Machine-learning estimates for known or invented materials (not simulated directly)

We ran ML-r²SCAN+rVV10 shifted to the HSE06 gap on AuI2 (P-1) and found that its onset of direct absorption at 1 per μm is 1.16 eV.

When Na2YPuO6 (C2/m) is calculated with ML-r²SCAN shifted to the HSE06 gap, the onset of direct absorption at 1 per μm is 3.24 eV.

We ran ML-r²SCAN shifted to the HSE06 gap on Li2BeCl4 (Pnma) and found that its onset of direct absorption at 1 per μm is 7.86 eV.

When La4Al2O9 (P21/c) is calculated with ML-r²SCAN shifted to the HSE06 gap, the onset of direct absorption at 1 per μm is 5.96 eV.

We ran ML-r²SCAN+U shifted to the HSE06 gap on InCrO3 (Pm-3m) and found that its onset of direct absorption at 1 per μm is 3.77 eV.

When SrNTe (Cm) is calculated with ML-r²SCAN+rVV10 shifted to the HSE06 gap, the onset of direct absorption at 1 per μm is 2.84 eV.

We ran ML-r²SCAN+U shifted to the HSE06 gap on lithium vanadium oxyfluoride (Cmcm) and found that its onset of direct absorption at 1 per μm is 3.30 eV.

We ran ML-r²SCAN+U shifted to the HSE06 gap on CaMo3F20 (P-1) and found that its onset of direct absorption at 1 per μm is 5.18 eV.